Calculated results with some random noise added

approximate HSE06 gives the nearest-neighbour pair of a single C atom replacing O and substitutional Ga on the Hf site in HfZrO4 in Pc (an ordered alloy) a E_B (neutral) of 4.14 eV.
approximate HSE06 gives the first-neighbour pair formed by P at a site normally held by Si and substitutional P on the Si site in 3C-SiC a fixed-charge binding energy (q = +2) of -0.63 eV.
approximate HSE06 gives Ga in place of one Mg atom paired with a V_Mg vacancy in periclase (MgO) a binding energy of the complex formed via Ga_Mg(+1) + v_Mg(+1) → Ga_Mg–v_Mg(+2) of -0.02 eV.
approximate HSE06 predicts that the 1NN complex of one C atom in place of a host Si atom with a single Ti atom replacing Si in β-Si3N4 in P63/m (remark: some electrons of C_Si–Ti_Si(-4) may be the host's own; C_Si–Ti_Si(-4) may not be converged) has a binding energy of the -4 complex of 0.4 eV.